Task: estimate the ML-r2SCAN+D3 result for Se46Si10Te44 glass (remark: a learned potential made the glass).
Answer: estimated E_gap (excl. tail states) 1.18 eV

Q: What does ML-HSE06 hybrid DFT give for Sc0.57Al0.36Ta0.07O1.57 glass (remark: a learned potential made the glass)?
A: The estimated energy gap including band tails is 5.15 eV.

Q: What does ML-HSE06 hybrid DFT give for Si0.63Sc0.3Y0.07OxNy glass (N/(N+O) = 0.06) (remark: a learned potential made the glass)?
A: The estimated energy gap including band tails is 5.01 eV.

Q: What does ML-HSE06 hybrid DFT give for Al24Ge20Se56 glass (remark: a learned potential made the glass)?
A: The estimated E_gap (excl. tail states) is 2.53 eV.

Q: What does ML-HSE06 hybrid DFT give for amorphous Sb20Te60Se20 (remark: a learned potential made the glass)?
A: The estimated E_gap (excl. tail states) is 1.18 eV.

Q: What does ML-HSE06 hybrid DFT give for amorphous Si73Sc20La7 oxynitride with 40% N (remark: a learned potential made the glass)?
A: The estimated energy gap including band tails is 4.24 eV.

Task: estimate the ML-r2SCAN+D3 result for Ga13S15Sb23Si11Te38 glass (remark: a learned potential made the glass).
Answer: estimated E_gap (excl. tail states) 1.30 eV

Q: What does ML-HSE06 hybrid DFT give for amorphous Ge24Si10Se66 (remark: a learned potential made the glass)?
A: The estimated E_gap (excl. tail states) is 2.32 eV.

Task: estimate the ML-r2SCAN meta-GGA result for Y0.46Te0.44Ta0.1OxNy glass (N/(N+O) = 0.39) (remark: a learned potential made the glass).
Answer: estimated energy gap including band tails 2.22 eV

Q: What does ML-r2SCAN meta-GGA give for amorphous Sb70Ti30 oxide (remark: a learned potential made the glass)?
A: The estimated energy gap including band tails is 2.63 eV.

Q: What does ML-HSE06 hybrid DFT give for amorphous Sr48Al31Se21 oxide (remark: a learned potential made the glass)?
A: The estimated energy gap including band tails is 4.67 eV.

Task: estimate the ML-r2SCAN+D3 result for As40Ge24Sb36 glass (remark: a learned potential made the glass).
Answer: estimated E_gap (excl. tail states) 1.13 eV

Task: estimate the ML-HSE06 hybrid DFT result for S67Se13Si20 glass (remark: a learned potential made the glass).
Answer: estimated E_gap (excl. tail states) 3.24 eV

Task: estimate the ML-r2SCAN+D3 result for Ge42Te58 glass (remark: a learned potential made the glass).
Answer: estimated E_gap (excl. tail states) 0.91 eV

Task: estimate the ML-r2SCAN meta-GGA result for Si0.59Y0.27Sr0.14O1.725 glass (remark: a learned potential made the glass).
Answer: estimated energy gap including band tails 4.61 eV

Task: estimate the ML-r2SCAN meta-GGA result for Y0.44Si0.37La0.19O1.685 glass (remark: a learned potential made the glass).
Answer: estimated energy gap including band tails 4.48 eV

Q: What does ML-HSE06 hybrid DFT give for Si0.51Y0.33Al0.16O1.755 glass (remark: a learned potential made the glass)?
A: The estimated energy gap including band tails is 5.75 eV.

Task: estimate the ML-r2SCAN meta-GGA result for Si0.68Ta0.26Sc0.06OxNy glass (N/(N+O) = 0.4) (remark: a learned potential made the glass).
Answer: estimated energy gap including band tails 2.46 eV

Task: estimate the ML-r2SCAN meta-GGA result for Si0.9Y0.05Sc0.05OxNy glass (N/(N+O) = 0.09) (remark: a learned potential made the glass).
Answer: estimated energy gap including band tails 3.96 eV

Q: What does ML-HSE06 hybrid DFT give for amorphous Si64Ta23Al13 oxide (remark: a learned potential made the glass)?
A: The estimated energy gap including band tails is 5.02 eV.

Q: What does ML-r2SCAN meta-GGA give for Si0.73Mg0.27O1.73 glass (remark: a learned potential made the glass)?
A: The estimated energy gap including band tails is 4.43 eV.

Task: estimate the ML-r2SCAN meta-GGA result for amorphous Si95Ta5 oxynitride with 29% N (remark: a learned potential made the glass).
Answer: estimated energy gap including band tails 2.79 eV

Task: estimate the ML-r2SCAN meta-GGA result for amorphous Sb52Mg48 oxynitride with 5% N (remark: a learned potential made the glass).
Answer: estimated energy gap including band tails 2.64 eV

Task: estimate the ML-HSE06 hybrid DFT result for amorphous Si61Al20Ti19 oxynitride with 37% N (remark: a learned potential made the glass).
Answer: estimated energy gap including band tails 3.07 eV

Q: What does ML-HSE06 hybrid DFT give for amorphous Ge25As14S61 (remark: a learned potential made the glass)?
A: The estimated E_gap (excl. tail states) is 2.84 eV.

Q: What does ML-r2SCAN+D3 give for Ge28Sb20Te52 glass (remark: a learned potential made the glass)?
A: The estimated E_gap (excl. tail states) is 0.95 eV.

Task: estimate the ML-HSE06 hybrid DFT result for As11Sb9Se80 glass (remark: a learned potential made the glass).
Answer: estimated E_gap (excl. tail states) 1.87 eV

Q: What does ML-r2SCAN+D3 give for As8Ge47Se32Si13 glass (remark: a learned potential made the glass)?
A: The estimated E_gap (excl. tail states) is 1.33 eV.

Q: What does ML-r2SCAN meta-GGA give for Al0.65Si0.29La0.06OxNy glass (N/(N+O) = 0.37) (remark: a learned potential made the glass)?
A: The estimated energy gap including band tails is 3.13 eV.

Q: What does ML-HSE06 hybrid DFT give for amorphous Te88Sc12 oxynitride with 22% N (remark: a learned potential made the glass)?
A: The estimated energy gap including band tails is 2.85 eV.

Task: estimate the ML-r2SCAN+D3 result for As8Se37Si23Te32 glass (remark: a learned potential made the glass).
Answer: estimated E_gap (excl. tail states) 1.59 eV

Q: What does ML-HSE06 hybrid DFT give for Ge36Se40Si24 glass (remark: a learned potential made the glass)?
A: The estimated E_gap (excl. tail states) is 1.82 eV.